# ML estimates for possibly hypothetical materials

We ran ML-r2SCAN on the Zr₂Pd/4H-SiC(0001̄) contact and found that its interfacial energy σ is 1.01 J/m^2.

When the YCu₅/Ga₂AsSb(110) contact is calculated with ML-r2SCAN, the interfacial energy σ is 0.21 J/m^2.

We ran ML-r2SCAN on VP4 on GaN(0001) and found that its interfacial energy σ is 1.65 J/m^2.

When Cu2Sb on 6H-SiC(000-1) is calculated with ML-r2SCAN, the interfacial energy σ is 1.60 J/m^2.

We ran ML-r2SCAN on the PdBi₂/ZnSe(001) contact and found that its interfacial energy σ is 0.61 J/m^2.

When the ScRh/AlGaSb₂(110) contact is calculated with ML-r2SCAN, the interfacial energy σ is 0.37 J/m^2.

We ran ML-r2SCAN on the ZrCr₂/GaN(0001̄) contact and found that its interfacial energy σ is -0.34 J/m^2.

We ran ML-r2SCAN on the RuGa/Ge(001) contact and found that its interfacial energy σ is 0.71 J/m^2.

When the Zr₂Ag/AlGaN₂(101̄0) contact is calculated with ML-r2SCAN, the interfacial energy σ is -0.84 J/m^2.

When the La₃Sn₇/CdSe(0001) contact is calculated with ML-r2SCAN, the interfacial energy σ is -0.91 J/m^2.

When the ScNiGa₂/ZnTe(110) contact is calculated with ML-r2SCAN, the interfacial energy σ is 0.52 J/m^2.

When the PdBi₂/CdTe(001) contact is calculated with ML-r2SCAN, the interfacial energy σ is 0.54 J/m^2.

We ran ML-r2SCAN on the CuS₂/ZnO(0001) contact and found that its interfacial energy σ is 0.86 J/m^2.

We ran ML-r2SCAN on the TaNi₂Ga/BeTe(001) contact and found that its interfacial energy σ is 1.05 J/m^2.

When SrSi on AlGaN2(10-10) is calculated with ML-r2SCAN, the interfacial energy σ is 0.97 J/m^2.

We ran ML-r2SCAN on the Hf₃Si₂/3C-SiC(110) contact and found that its interfacial energy σ is 2.12 J/m^2.